Estimates, from a fitted model

Columns: ML-estimated refractive index; ML-estimated heat of formation [eV/atom]; ML-estimated atomic volume [Å³]
K3LaCl6 = 1.57 -2.43 32.2
AlSb0.23P0.77 = 2.93 -0.64 22.2
K0.89Na0.11FeS2O8 = 1.69 -1.77 13.56
Fm-3m LuLiO2 = 1.85 -3.23 12.14
magnesium fluorotitanate (MgTiF6) = 1.45 -3.71 13.93
zinc fluosilicate (ZnSiF6) = 1.40 -3.20 11.42
Cs2ZnCl4H4O2 = 1.57 -1.52 21.0
P4H6C3O3 = 1.83 -0.40 12.37
Sc4Nb2PbSe12 = 3.45 -1.33 24.1
KRh2PbF9 = 1.75 -2.15 14.17
CuZnAs2Se7 = 3.20 -0.20 24.6
R-3 EuCoO3 = 2.86 -2.41 10.84
Cs3InAs2 = 2.76 -0.57 41.0
Pna2_1 AsBrOF8 = 1.46 -1.49 15.18
BaSrF4 = 1.45 -4.20 17.98
SiTa2O7 = 2.07 -3.04 12.79
K2Ni(WO4)2 = 1.82 -2.15 15.46
Fm-3m Pb0.5078Ca0.0442Cd0.273Sr0.175F2 = 1.66 -2.76 15.73
NiH4NCl3 = 1.74 -0.76 13.23
Ba2Rb2TeO5 = 1.81 -2.19 21.3
Ca2Fe1.12Ga0.88H2OF10 = 1.48 -2.93 11.68
TlPdCl3 = 2.12 -0.88 25.8
Na5In3F14 = 1.39 -2.90 13.14
Tl1.85Cs0.15Mn2S3O12 = 1.69 -1.69 14.55
Fd-3 Rb3MgC2ClO6 = 1.55 -2.14 17.14
K2BaEu2Se2O11 = 1.77 -2.28 15.63
RhAgSe2 = 4.30 -0.35 19.78
SrTa2S6 = 2.94 -1.37 23.0
Yb3MgAl7O16 = 1.80 -3.55 10.51
P2_1/c Sr3CoSi2O8 = 1.73 -3.05 13.60
BaScS2F0.96Cl0.04 = 2.35 -2.85 21.5
Rb2Cr3Ni2O12 = 1.95 -1.76 15.39